crystal & space group & functional & N(E$_F$) [per eV per atom] \\
\hline
DyTa$_2$Te$_6$ & C2/m, no. 12 & ML-r2SCAN+rVV10 & 0.439 \\